Estimates for ideal, clean interfaces

Calculations on Ta(110) on top of CaCN₂(011̄2) with estimated r²SCAN+rVV10 (remark: this method failed a lab check: work of separation) yield a work of separation of 1.15 J/m².
With estimated r²SCAN+rVV10, we obtain for P63/mmc Os(10-11) on I4/mcm Ni2B(110) a work of separation of 5.06 J/m².
With estimated r²SCAN+rVV10, we obtain for P-3m1 Mg3Sb2(0001) on I4/mmm Ca4As2O(101) a work of separation of 1.28 J/m².
Calculations on YB₄(110) on top of Na(100) with estimated r²SCAN+rVV10 yield a work of separation of 1.72 J/m².
Calculations on TiAl₃(101) on top of trigonal SiO₂(011̄1) with estimated r²SCAN+rVV10 (remark: this method failed a lab check: work of separation) yield a work of separation of 2.08 J/m².
Calculations on Mg(101̄0) on top of ZrNi₃(101̄0) with estimated r²SCAN+rVV10 yield a work of separation of 2.99 J/m².
Calculations on ScB₂(112̄0) on top of SrGa₄(103) with estimated r²SCAN+rVV10 yield a work of separation of 2.31 J/m².
Calculations on Pm-3m HoHg(100) on F-43m BN(110) with estimated r²SCAN+rVV10 (remark: this method failed a lab check: work of separation) yield a work of separation of 2.22 J/m².
Calculations on PbF₂(110) (fluorite structure) covered by Al(001) with estimated r²SCAN+rVV10 (remark: this method failed a lab check: a work of adhesion's change between two substrates) yield a work of separation of 0.84 J/m².
Calculations on Sb(0001) on top of ThTe(110) with estimated r²SCAN+rVV10 yield a work of separation of 1.02 J/m².
Calculations on CaAg(001) on top of ZnO(0001)A with estimated r²SCAN+rVV10 (remark: this method failed a lab check: work of separation) yield a work of separation of 2.91 J/m².
Calculations on RhSi(111) on top of TaP(001) with estimated r²SCAN+rVV10 yield a work of separation of 4.9 J/m².
With estimated r²SCAN+rVV10, we obtain for Zr₃Ge(100) on top of hexagonal CuAlO₂(101̄0) (remark: this method failed a lab check: work of separation) a work of separation of 2.07 J/m².
With estimated r²SCAN+rVV10, we obtain for Fm-3m Pb(100) on P63/mmc Ru(10-10) a work of separation of 2.74 J/m².
With estimated r²SCAN+rVV10, we obtain for Re(0001) on top of TeO₃(0001) (remark: this method failed a lab check: work of separation) a work of separation of 5.61 J/m².
With estimated r²SCAN+rVV10, we obtain for ferroelectric orthorhombic ZrO₂(100) on top of RuGe(110) a work of separation of 0.93 J/m².